Surrogate-model predictions

With ML-r2SCAN, we obtain for the Pd_N-V_N pair in TaN (WC-type) a migration enthalpy of 4.58 eV.